Estimates for ideal, clean interfaces

compound & theory & remark & work of separation [J/m²] \\
\hline
Pm-3n Mo3Ge(111) on R-3m RbHoO2(0001) & estimated r²SCAN+rVV10 & this method failed a lab check: work of separation & 0.5 \\
film of K(100) on Na(100) & estimated r²SCAN+rVV10 & - & 0.28 \\
film of TiRu(100) on LaRu$_2$(110) & estimated r²SCAN+rVV10 & - & 4.69 \\
film of Bi$_2$Ir$_2$O$_7$(100) on K$_2$Se(110) & estimated r²SCAN+rVV10 & this method failed a lab check: work of separation & 1.08 \\
I4/mmm HfH2(112) on Pm-3n V3Ge(100) & estimated r²SCAN+rVV10 & - & 3.95 \\
Al-terminated 211 MAX-type Nb$_2$AlC(0001) covered by Os(0001) & estimated r²SCAN+rVV10 & this method has passed no lab check, and failed one on pairs that react & 4.75 \\
film of NiAl(110) on Pd$_3$Sn(100) & estimated r²SCAN+rVV10 & - & 3.67 \\
film of β-Co(111) on AlGaN$_2$(110) [wurtzite (10-10)] & estimated r²SCAN+rVV10 & this method failed a lab check: work of separation & 2.3 \\
film of TaTe$_4$(100) on ZrPtGe(001) & estimated r²SCAN+rVV10 & - & 1.28 \\
P63/mmc Cd(10-10) on Pmn21 WTe2(001) & estimated r²SCAN+rVV10 & - & 0.47 \\
film of hexagonal C(0001) on YPt$_3$(111) & estimated r²SCAN+rVV10 & - & 0.69 \\
film of NdHg(110) on AuSn(10$\bar{1}$1) & estimated r²SCAN+rVV10 & - & 1.92 \\